ML-r2SCAN+rVV10 gives a-La2O3–TiO2–Al2O3 (51.6 mol% La2O3, 43.8 mol% TiO2, 4.7 mol% Al2O3) (remark: a learned potential made the glass) an E_form of -3.64 eV/atom.
ML-DFT-HSE06 predicts that monoclinic ArSe2 in C2/c, #15 has a predicted bandgap energy of 1.99 eV.
ML-rev-vdW-DF2 gives the (010) surface of Ta2NbTe6 in Cm a surface energy γ of 0.71 J/m².
ML-r2SCAN+rVV10 gives monoclinic SrNbN2 in P21/m, #11 a shear modulus of elasticity of 64 GPa.